Surrogate-model predictions

| Formula | Functional | Remark | Separation work [J m⁻²] |
|---|---|---|---|
| ThO2(110) with a Ta(110) overlayer | ML-r2SCAN+rVV10 | this method failed a lab check: a work of adhesion's change between two substrates | 1.6 |